Estimates, from a fitted model

For each compound: ML-estimated modulus of compression [GPa]; ML-estimated volume per atom [Å³ per atom]
Tb₂Os₂O₇: 195 12.1
LiRh₂Cu₃O₆: 136 10.9
Hf₀.₉₈Zr₀.₀₂N₀.₈: 239 12.8
PrGePd (P2₁/c): 103 21
BeSb₃O₃F₅: 24.6 15.4
YSbRh (F-43m): 113 21
Cu₃Bi₇ClO₁₃: 57 15.8
Sc₀.₃Zr₀.₃F₃.₇: 16.5 15.0